These calculated values have been blurred a little, so none is exact

formula	space group	case	functional	remark	result
fluorite CaF2	-	nearest-neighbour pair of Y at a site normally held by Ca and the V_F defect	approximate HSE06	-	binding energy when E_F lies at mid-gap -0.33 eV
α-Al2O3	-	complex of Hf on the Al site and an extra, interstitial O atom	approximate HSE06	the host may rearrange around Hf_Al–O_i(-2)	binding energy (positive if they attract) (Hf_Al(0) + O_i(-2) → Hf_Al–O_i(-2)) 1.61 eV
hafnon, HfSiO4	-	Y at a site normally held by Hf in the first coordination shell of one Y atom in place of a host Hf atom	approximate HSE06	-	binding energy (positive if they attract) (Fermi level at the valence band's top) 0.57 eV
4H-SiC	-	Si_C-O_i complex	approximate HSE06	-	binding energy for all-neutral constituents 0.57 eV
InGaZnO4	P2/m	F on O's site next to Hf on In's site, an ordered alloy	approximate HSE06	-	binding energy (Fermi level at the valence band's top) -0.44 eV
silicon	-	Ga on Si's site next to N on Si's site	approximate HSE06	-	binding energy for all-neutral constituents 1.83 eV
bixbyite In2O3	-	one H atom in an interstitial position immediately neighbouring Hf substituting for In	approximate HSE06	-	binding energy (attraction positive) for Hf_In(+1) + H_i(+1) → Hf_In–H_i(+2) -0.15 eV
monoclinic ZrO2	-	Al_Zr-Mg_Zr pair	approximate HSE06	the host may rearrange around Al_Zr–Mg_Zr(0)	pair binding energy at total charge 0 1 eV